Output of a DFT surrogate for known or invented materials.

## Cu₂Ge (space group P3₁, trigonal)
ML-r2SCAN results
interband contribution to ε_2 at 0.5 eV: 111

## CaSn₂ (space group P6₃/mmc, hexagonal)
ML-r²SCAN+rVV10 results
longitudinal wave speed c_L: 3.7 km/s